Machine-learning estimates, not calculations

Compound & Space group & Case & Theory & Result \\
\hline
hexagonal BN & - & Mg$_{\mathrm{B}}$-Li$_{\mathrm{B}}$ & ML-HSE06 & binding energy (> 0 is attractive) for (Li$_{\mathrm{B}}$–Mg$_{\mathrm{B}}$)$^{+}$ from Li$_{\mathrm{B}}^{0}$ + Mg$_{\mathrm{B}}^{+}$ 2.77 eV \\
2H-MoS$_{2}$ & P6$_{3}$/mmc & Sb$_{\mathrm{Mo}}$-Mg$_{\mathrm{Mo}}$ & surrogate HSE06 & binding energy (> 0 is attractive) for E$_{F}$ at midgap -0.24 eV \\
monoclinic HfO$_{2}$ & P2$_{1}$/c & Lu$_{\mathrm{Hf}}$-Ag$_{\mathrm{Hf}}$ & estimated HSE06 & binding energy (> 0 is attractive) for E$_{F}$ at the CBM -0.49 eV \\
4H-SiC & P63mc & Zn on C's site next to Zn on Si's site & ML-HSE06 & binding energy (> 0 is attractive) for (Zn$_{\mathrm{C}}$–Zn$_{\mathrm{Si}}$)$^{-}$ from Zn$_{\mathrm{C}}^{0}$ + Zn$_{\mathrm{Si}}^{-}$ 1.84 eV \\